Within ML-r2SCAN+rVV10 with HSE06 band edges, the Pd (111)/valentinite-type Sb$_2$O$_3$ (100) interface is found to have an n-type SBH of 1.61 eV.